Estimates for ideal, clean interfaces

Q: What does ML-estimated r2SCAN+rVV10 give for Y2C(0001)/YAg(110)?
A: The work of separation is 1.84 J m⁻².

Task: estimate the ML-estimated r2SCAN+rVV10 result for P63/mcm Zr5Si3(10-10) on P4/nmm SnO(001) (remark: this method failed a lab check: work of separation).
Answer: work of separation 1.48 J m⁻²

Q: What does ML-estimated r2SCAN+rVV10 give for Ta2N(0001)/Ni3N(0001)?
A: The work of separation is 6.15 J m⁻².

Q: What does ML-estimated r2SCAN+rVV10 give for Fddd TiSi2(001) on P-3m1 SrMg2Sb2(0001) (remark: this method failed a lab check: work of separation)?
A: The work of separation is 1.56 J m⁻².

Q: What does ML-estimated r2SCAN+rVV10 give for CdZnTe2(112) [zincblende (110)]/Nd2O2Te(103)?
A: The work of separation is 0.56 J m⁻².

Task: estimate the ML-estimated r2SCAN+rVV10 result for AlN(0001)A/tetragonal HfO2(101).
Answer: work of separation 2.43 J m⁻²

Q: What does ML-estimated r2SCAN+rVV10 give for TaIr3(110)/RuB2(001)?
A: The work of separation is 4.54 J m⁻².

Q: What does ML-estimated r2SCAN+rVV10 give for BaSnO3(110)/tetragonal PbTiO3(100)?
A: The work of separation is 1.81 J m⁻².

Q: What does ML-estimated r2SCAN+rVV10 give for LiBr(100)/HgF2(110)?
A: The work of separation is 0.98 J m⁻².

Task: estimate the ML-estimated r2SCAN+rVV10 result for ScRh3(100)/ZrRu(100).
Answer: work of separation 5.37 J m⁻²

Task: estimate the ML-estimated r2SCAN+rVV10 result for Pd(001)/Al-terminated Ti2AlN(0001) (remark: this method has passed no lab check, and failed one on pairs that react).
Answer: work of separation 5.06 J m⁻²

Task: estimate the ML-estimated r2SCAN+rVV10 result for Ca3PN(110)/CuGaS2(101).
Answer: work of separation 1 J m⁻²

Task: estimate the ML-estimated r2SCAN+rVV10 result for Sc(0001)/PbWO4(001) (remark: this method failed a lab check: a work of adhesion's change between two substrates).
Answer: work of separation 2.69 J m⁻²

Q: What does ML-estimated r2SCAN+rVV10 give for Ga4GeO8(001)/PrOI(001)?
A: The work of separation is 0.33 J m⁻².

Task: estimate the ML-estimated r2SCAN+rVV10 result for Cmcm YSi(010) on I4/mmm TiAl3(001).
Answer: work of separation 2.05 J m⁻²

Task: estimate the ML-estimated r2SCAN+rVV10 result for TaSb2(001)/FeNi(001).
Answer: work of separation 4.18 J m⁻²

Task: estimate the ML-estimated r2SCAN+rVV10 result for Co2MnGe(110)/Sr2Ta2O7(010) (remark: this method failed a lab check: work of separation).
Answer: work of separation 1.14 J m⁻²

Q: What does ML-estimated r2SCAN+rVV10 give for Sr(001)/La2SiO5(−101) (remark: this method failed a lab check: a work of adhesion's change between two substrates)?
A: The work of separation is 0.67 J m⁻².

Q: What does ML-estimated r2SCAN+rVV10 give for TaTe4(100)/NbTe4(100)?
A: The work of separation is 0.43 J m⁻².

Task: estimate the ML-estimated r2SCAN+rVV10 result for Mg(0001) on HfSi(210) (FeB structure) (remark: this method has passed no lab check, and failed one on pairs that react).
Answer: work of separation 1.98 J m⁻²

Q: What does ML-estimated r2SCAN+rVV10 give for Fd-3m Bi2Ir2O7(111) on P-3m1 HfS2(0001) (remark: this method failed a lab check: work of separation)?
A: The work of separation is 0.99 J m⁻².

Task: estimate the ML-estimated r2SCAN+rVV10 result for Al4CO4(110)/GeF2(101).
Answer: work of separation 1.23 J m⁻²

Q: What does ML-estimated r2SCAN+rVV10 give for Y4C5(010)/Nb3Si2(100)?
A: The work of separation is 4.81 J m⁻².

Q: What does ML-estimated r2SCAN+rVV10 give for Pt(110)/YRh2(100)?
A: The work of separation is 5.01 J m⁻².

Task: estimate the ML-estimated r2SCAN+rVV10 result for NiO(100)/LiI(100).
Answer: work of separation 0.41 J m⁻²

Q: What does ML-estimated r2SCAN+rVV10 give for FePt(001)/YNi2(111)?
A: The work of separation is 3.52 J m⁻².

Q: What does ML-estimated r2SCAN+rVV10 give for I41/amd ScVO4(101) on I4/mcm TlInTe2(110)?
A: The work of separation is 0.56 J m⁻².

Q: What does ML-estimated r2SCAN+rVV10 give for Fm-3m Pt(100) on Fm-3m LaTe(100)?
A: The work of separation is 3.18 J m⁻².

Q: What does ML-estimated r2SCAN+rVV10 give for Zr5Si3(0001)/RbLuS2(0001) (remark: this method failed a lab check: work of separation)?
A: The work of separation is 0.87 J m⁻².

Task: estimate the ML-estimated r2SCAN+rVV10 result for Ni3Sn4(001)/WB(112).
Answer: work of separation 2.73 J m⁻²

Q: What does ML-estimated r2SCAN+rVV10 give for CuAl(001)/bcc W(110)?
A: The work of separation is 4.01 J m⁻².

Task: estimate the ML-estimated r2SCAN+rVV10 result for TiN(100)/Ti2GaC(0001).
Answer: work of separation 3.07 J m⁻²